TmRhSi (P4/nmm) by ML-DFT (r2SCAN) → volumetric mass density 9.4 g/cc